cubic Os2TiSi (Fm-3m) by ML-r²SCAN → predicted bandgap energy 0.21 eV
cubic Hf8Nb16Te14C7 (P4332) by ML-r²SCAN → predicted bandgap energy 0.00 eV
tetragonal Rh6Be (I4/mmm) by ML-r²SCAN → predicted bandgap energy 0.00 eV
InGaSbAs (P-1) by ML-r²SCAN → predicted bandgap energy 0.13 eV
Tl3TiV4O16 (Pmm2) by ML-r²SCAN → predicted bandgap energy 0.05 eV
hexagonal Ti8NbC4 (P63/mmc) by ML-r²SCAN → predicted bandgap energy 0.00 eV
cubic NaK2P (Fm-3m) by ML-LAK → predicted bandgap energy 2.00 eV
hexagonal BaNi4Sn12 (P63/mmc) by ML-LDA → predicted bandgap energy 0.00 eV